Q: What does ML-r²SCAN shifted to the HSE06 gap+SOC give for Ca₂CdO₂Br₂ [C2/m]?
A: The onset of direct absorption at 10 per μm is 5.28 eV.